Approximate values from a learned model for real and hypothetical materials (not first-principles results)

When CoF$_{3}$ (R$\bar{3}$c) (300 K) is calculated with ML-r²SCAN, the percent 4-phonon contribution to τ⁻¹ of heat-carrying phonons is 8.2. When MoSi2O7 (Cm) (at 300 K) is calculated with ML-r2SCAN+U, the percent 4-phonon contribution to τ⁻¹ of heat-carrying phonons is 38.0. When Pr2SiO4Se (Pbcm) (at 300 K) is calculated with ML-r²SCAN, the percent 4-phonon contribution to τ⁻¹ of heat-carrying phonons is 7.2. We ran ML-r²SCAN on LiAuF$_{4}$ (C2/c) (300 K) and found that its percent 4-phonon contribution to τ⁻¹ of heat-carrying phonons is 17.2. When Cu2SeSiTe4 (I-42m) (at 300 K) is calculated with ML-r2SCAN+rVV10, the percent 4-phonon contribution to τ⁻¹ of heat-carrying phonons is 15.4. We ran ML-r2SCAN+rVV10 on CaSnS$_{2}$ (P2$_{1}$/m) (300 K) and found that its percent 4-phonon contribution to τ⁻¹ of heat-carrying phonons is 17.3. We ran ML-r2SCAN+U on Mn$_{2}$FeAlO$_{5}$ (Ima2) (300 K) and found that its percent 4-phonon contribution to τ⁻¹ of heat-carrying phonons is 9.0. We ran ML-r²SCAN on Na$_{2}$MgGaSeS$_{3}$ (Cm) (300 K) and found that its percent 4-phonon contribution to τ⁻¹ of heat-carrying phonons is 12.9. When CaZn$_{3}$V$_{4}$O$_{12}$ (P$\bar{1}$) (300 K) is calculated with ML-r2SCAN+U, the percent 4-phonon contribution to τ⁻¹ of heat-carrying phonons is 10.7. When PdSiSe$_{3}$ (C2/m) (300 K) is calculated with ML-r2SCAN+rVV10, the percent 4-phonon contribution to τ⁻¹ of heat-carrying phonons is 11.7. When MoGaIrO$_{6}$ (P$\bar{3}$1c) (300 K) is calculated with ML-r²SCAN, the percent 4-phonon contribution to τ⁻¹ of heat-carrying phonons is 2.60. When Sr2CaGa2N4 (I4mm) (at 300 K) is calculated with ML-r2SCAN+rVV10, the percent 4-phonon contribution to τ⁻¹ of heat-carrying phonons is 9.2. When Mg6In5Te9P35 (P2221) (at 300 K) is calculated with ML-r2SCAN+rVV10, the percent 4-phonon contribution to τ⁻¹ of heat-carrying phonons is 7.6. When PbGeO$_{4}$ (I4$_{1}$/amd) (300 K) is calculated with ML-r²SCAN, the percent 4-phonon contribution to τ⁻¹ of heat-carrying phonons is 10.7. When SiOF (P2$_{1}$/c) (300 K) is calculated with ML-r2SCAN+U, the percent 4-phonon contribution to τ⁻¹ of heat-carrying phonons is 32.9. When SrYbGe4N7 (P63mc) (at 300 K) is calculated with ML-r²SCAN, the percent 4-phonon contribution to τ⁻¹ of heat-carrying phonons is 9.3.